Surrogate-model predictions for real and hypothetical materials (not calculations)

1. BaPt₂Si₂ (space group I4/mmm, No. 139): ML-r2SCAN plasma frequency 5.2 eV
2. junction between KNb₀.₅Ta₀.₅O₃ and SrSn₀.₇₅Zr₀.₂₅O₃, pseudomorphic on SrTiO₃(001): an ML model of a dielectric-dependent hybrid + SOC (remark: this method failed a lab check) band offset CBM(SrZr₀.₂₅Sn₀.₇₅O₃) − CBM(KTa₀.₅Nb₀.₅O₃) 2.0 eV
3. junction between β-In₀.₅Al₀.₅GaO₃ and β-Ga₁.₂₅Al₀.₇₅O₃, pseudomorphic on β-Al₀.₅Ga₁.₅O₃(010): an ML model of a dielectric-dependent hybrid + SOC (remark: this method failed a lab check) band offset VBM(β-Al₀.₅In₀.₅GaO₃) − VBM(β-Al₀.₇₅Ga₁.₂₅O₃) 0.2 eV
4. Rh₃Y₂Zn (space group R3̄m, No. 166): ML-r2SCAN plasma frequency 4.1 eV
5. film of Sr₃Ti₂O₇(001) on Rb₂Se(111): ML-r2SCAN+rVV10 (remark: this method failed a lab check) work of separation W_sep 0.3 J/m^2
6. O₇Ti₂Tl₂ (space group P2₁, No. 4): ML-r2SCAN incompressibility 143 GPa
7. Pnma Cs2S(001) on I-4 ZnAl2Se4(100): ML-r2SCAN+rVV10 with HSE06 band edges band offset VBM(Cs₂S) − VBM(ZnAl₂Se₄) 2.4 eV
8. NiO₄TiZn (space group Cmcm, No. 63), (101) surface plane: ML-r2SCAN+U surface energy σ 1.2 J/m^2
9. cubic CuO₄Rh₂, (110) surface plane: ML-r2SCAN surface energy σ 1.5 J/m^2
10. amorphous hafnium barium tantalum oxide (Hf₀.₃₈Ba₀.₃₁Ta₀.₃₁O₁.₈₄₅): ML-r2SCAN (remark: a learned potential made the glass) DC dielectric constant 16
11. BiNi₂Sb (space group P6̄m2, No. 187): ML-r2SCAN predicted energy gap 0.0 eV
12. amorphous W56Cu44 oxide: ML-r2SCAN+rVV10 (remark: a learned potential made the glass) ρ 5.9 g/cm3
13. ordered Zn₁.₂Cd₀.₈AgAuSe₄ (space group I4̄, No. 82): ML-r2SCAN+rVV10 predicted energy gap 0.0 eV
14. KIn3Cl4 (space group P2/c): ML-r2SCAN+rVV10 incompressibility 17 GPa
15. largely disordered La3Cu on amorphous ZrO2: ML-r2SCAN (remark: a learned potential made the glass; this method failed a lab check) Φ_m,eff 3.5 eV
16. HfS₄Y (space group C2/m, No. 12): ML-r2SCAN+rVV10 effective mass of electrons 0.7 m_e
17. Cd₂O₃ (space group C2/c, No. 15): ML-HSE06, on the structure from r2SCAN+U electronic dielectric constant 4.6
18. junction between CdS₀.₄₃₇₅Se₀.₃₁₂₅Te₀.₂₅ and Ge, pseudomorphic on Al₀.₈₁₂₅Ga₀.₁₈₇₅Sb(001): ML-HSE06 + SOC (remark: this method failed a lab check) band offset VBM(CdS₀.₄₃₇₅Se₀.₃₁₂₅Te₀.₂₅) − VBM(Ge) -1.3 eV
19. Ti4C3O (space group Cmmm): ML-r2SCAN electron-phonon resistivity at 300 K 17 μΩ-cm
20. S₂SiZr₆ (space group C2/m, No. 12), neutral Si monovacancy, silicon chemical potential at its upper limit: ML-r2SCAN formation energy 3.4 eV
21. junction between PbSn₀.₇₅Zr₀.₂₅O₃ and LaInO₃, pseudomorphic on SrTiO₃(001): an ML model of a dielectric-dependent hybrid + SOC (remark: this method failed a lab check) band offset VBM(PbZr₀.₂₅Sn₀.₇₅O₃) − VBM(LaInO₃) 0.5 eV
22. GaTb₂Tc₃ (space group C2, No. 5), neutral Ga monovacancy, gallium chemical potential at its upper limit: ML-r2SCAN formation energy 2.8 eV
23. ordered Ba₀.₅Ca₀.₅F₂ (space group P4/nmm, No. 129), F monovacancy: ML-DD-RSH-CAM (remark: further charges may be stable) ε(+1/0) − E_v 8.7 eV
24. I₄₀RuTl₇Zn₈ (space group C2, No. 5): ML-r2SCAN predicted energy gap 0.5 eV
25. AgAl₅S₈ (space group I4̄, No. 82): ML-r2SCAN electronic dielectric constant 4.8
26. CuF₁₈Pb₂Pd₆ (space group I4₁/a, No. 88): ML-r2SCAN formation energy -1.7 eV/atom
27. As₃FO₁₂Sr₅ (space group P6₃/m, No. 176), neutral As monovacancy, arsenic chemical potential at its upper limit: ML-r2SCAN formation energy 9.5 eV
28. amorphous Ti76N24 oxide: ML-r2SCAN (remark: a learned potential made the glass) DC dielectric constant 27
29. BF₇S (space group P6₃mc, No. 186): ML-r2SCAN+rVV10 m_h* 17 m_e
30. inverse spinel Al₂NiO₄ (space group Imma, No. 74): ML-r2SCAN+U shear modulus G 110 GPa
31. PbF₄(001) on a Ba₂NF(101̄4) substrate: ML-r2SCAN+rVV10 with HSE06 band edges band offset VBM(PbF₄) − VBM(Ba₂NF) -3.2 eV
32. RuAl(110)/fluorite-type CdF₂(111): ML-r2SCAN+rVV10 (remark: this method failed a lab check) work of separation W_sep 1.0 J/m^2